Surrogate-model predictions for materials that may not exist (not simulated directly):

tetragonal AlGe6Mo3N17Rb6 [I-4]
functional: ML-r²SCAN
m*_DOS (electrons): 2.47 m0

monoclinic Au4O10Pb2 [P2/c]
functional: ML-r2SCAN+rVV10
m*_DOS (electrons): 0.93 m0

monoclinic Br2Cs2HfI4 [C2/c]
functional: ML-r2SCAN+rVV10
m*_DOS (electrons): 2.7 m0

KRb2TaGe3Bi2 [P63mc]
functional: ML-r2SCAN+rVV10
m*_DOS (electrons): 1.69 m0

orthorhombic Ac3Cs2RbS12Sn3 [Pmm2]
functional: ML-r2SCAN+rVV10
m*_DOS (electrons): 0.55 m0

C12Br9ClP2S [P-1]
functional: ML-r2SCAN+rVV10
m*_DOS (electrons): 3.6 m0

rhombohedral Ba10Ga2Se16Zn3 [R-3m]
functional: ML-r2SCAN+rVV10
m*_DOS (electrons): 0.49 m0

trigonal F6KReTl [P-31c]
functional: ML-r²SCAN
m*_DOS (electrons): 5.7 m0

RaLu2CoS5 [I4/mcm]
functional: ML-r²SCAN
m*_DOS (electrons): 2.13 m0

tetragonal Be2HgTe5Zn2 [I-4m2]
functional: ML-r2SCAN+rVV10
m*_DOS (electrons): 0.39 m0

triclinic H6Mn5N2O5 [P-1]
functional: ML-r2SCAN+rVV10
m*_DOS (electrons): 3.4 m0

monoclinic CaF7Ta [P2_1/m]
functional: ML-r²SCAN
m*_DOS (electrons): 13.7 m0

monoclinic AgF5 [P2_1]
functional: ML-r2SCAN+U+rVV10
m*_DOS (electrons): 3.5 m0

orthorhombic CrCuS4Ti [Pnma]
functional: ML-r²SCAN
m*_DOS (electrons): 2.25 m0

KNaTcRuI10 [P21]
functional: ML-r2SCAN+rVV10
m*_DOS (electrons): 4.8 m0

tetragonal ordered Ba0.125Sr0.375Ca0.5TiN2 [P4mm]
functional: ML-r²SCAN
m*_DOS (electrons): 0.83 m0

orthorhombic O15Te2W3 [Fmmm]
functional: ML-r²SCAN
m*_DOS (electrons): 1.03 m0

triclinic Cd8Mn3S15Zn4 [P-1]
functional: ML-r²SCAN
m*_DOS (electrons): 0.207 m0

tetragonal Cl7CsK2Mg2 [I4/mmm]
functional: ML-r2SCAN+rVV10
m*_DOS (electrons): 0.46 m0

triclinic C10H9AgF3N3O3S [P-1]
functional: ML-r2SCAN+rVV10
m*_DOS (electrons): 7.2 m0

C2H7N3O3 [Pna21]
functional: ML-r2SCAN+rVV10
m*_DOS (electrons): 9.4 m0

K2SnF4 [Cc]
functional: ML-r²SCAN
m*_DOS (electrons): 2.63 m0

monoclinic HRb2SbSn [P2_1/m]
functional: ML-r2SCAN+rVV10
m*_DOS (electrons): 0.37 m0

trigonal Cl6KPuSr [P-31c]
functional: ML-r2SCAN+rVV10
m*_DOS (electrons): 23.2 m0

(OF3)(PF6) [R3]
functional: ML-r2SCAN+rVV10
m*_DOS (electrons): 12.8 m0

Mg6MnBiBS11 [P21/c]
functional: ML-r2SCAN+rVV10
m*_DOS (electrons): 3.2 m0

triclinic C28H36N2O4Se2 [P-1]
functional: ML-r2SCAN+rVV10
m*_DOS (electrons): 6.4 m0

tetragonal CuKNa2S2 [I4/mmm]
functional: ML-r2SCAN+rVV10
m*_DOS (electrons): 0.47 m0

monoclinic CsGeHO7Se2 [P2_1/m]
functional: ML-r2SCAN+U
m*_DOS (electrons): 1.39 m0

monoclinic Ba3CoO25P6Sc3 [C2]
functional: ML-r2SCAN+U
m*_DOS (electrons): 14.8 m0

BiSb3Te3S3 [Cm]
functional: ML-r2SCAN+rVV10
m*_DOS (electrons): 0.233 m0

monoclinic As2F8Ni [C2/c]
functional: ML-r2SCAN+rVV10
m*_DOS (electrons): 13.2 m0